ML-r²SCAN gives the Sr6Ag4Sn9Pd14Au (0001) surface in P-3m1, No. 164 a surface energy γ of 0.71 J/m2.

ML-r²SCAN gives amorphous SiO2/HfO2 with an oxide layer of 50% Al and 50% Lu (remark: a learned potential made the glass; this method failed a lab check; the HfO2 is largely crystalline) a threshold-voltage change (ΔV_TH) of -0.091 V.

ML-r²SCAN+rVV10 gives the Y(10-10)–single-layer PtSe2 interface an unrelaxed W_sep of 4.31 J/m2.

ML-r²SCAN gives TeAs2 in P4_32_12, No. 96 a static k value of 16.6.

ML-r²SCAN+rVV10 predicts that Cs2Y3GeS3Cl7 in P-3m1, No. 164 has an effective mass of holes of 3.6 m_0.

ML-r²SCAN on a learned potential's paths predicts that H diffusing interstitially in La(HF)(HfF4)2F in P2_1/m, No. 11 (ion charge: 1, path: the easiest) has a diffusion barrier of 0.47 eV.

ML-r²SCAN gives amorphous Mo62Ni38 (remark: a learned potential made the glass) a density (d) of 9.86 g/cc.

ML-r²SCAN with HSE06's shift gives glassy Hf0.64Ti0.27Ta0.09O2.045 (remark: a learned potential made the glass; this method failed a lab check) a predicted optical band gap (Tauc) of 4.32 eV.

ML-r²SCAN+rVV10 with HSE06 band edges gives LaPt2(100) (Fd-3m) on a PbTe(100) (Fm-3m) substrate (remark: this method failed a lab check) an electron Schottky barrier of -0.11 eV.

an ML model of a dielectric-dependent hybrid + spin-orbit coupling gives a KNb0.5Ta0.5O3/Sr0.5Ba0.5HfO3 heterostructure grown on BaSn0.5Ti0.5O3(001) (remark: this method failed a lab check) a conduction band offset ΔE_c (positive if lower in KTa0.5Nb0.5O3) of 2.41 eV.

ML-r²SCAN+rVV10 gives LiBr(100) (Fm-3m)/CuBSe2(101) (I-42d) (remark: this method failed a lab check) a work of separation of 0.37 J/m2.

ML-r²SCAN with HSE06 band edges predicts that Y on Sr's site in Sr2GaGeN in P21/m (remark: further charges may be stable) has a (+/0) CTL above the VBM of 0.45 eV.